Machine-learning estimates, not calculations

* cubic Mo3Ga(110)/α-AlAsO4(01-12) interface: surrogate r²SCAN+rVV10 (remark: this method failed a lab check: work of separation) work of separation 2.64 J m⁻²